Machine-learning estimates, not calculations

Within ML-r2SCAN+rVV10, fcc Ni(110) on Chevrel-phase Mo₃Te₄(10-11) is found to have a work of separation of 1.9 J/m². Fm-3m ScB12(110) on Fm-3m HfO2(110) was studied in ML-r2SCAN+rVV10 (remark: this method failed a lab check: work of separation), where its work of separation equals 2.9 J/m². Within ML-r2SCAN+rVV10, D022 NbGa₃(001) on orthorhombic GeSe(001) (remark: this method failed a lab check: work of separation) is found to have a work of separation of 1 J/m². orthorhombic Ru₄Si₃(001) on tetragonal NbAs(103) was studied in ML-r2SCAN+rVV10, where its work of separation equals 2.7 J/m².